Hf6Co3Sn6PdRh2 [Pmmm] was studied in ML-DFT-r2SCAN, where its bulk elastic modulus equals 140 GPa.